Estimates, from a fitted model

Working with KP3? Remember its ML-estimated C_33 is 41.3 GPa.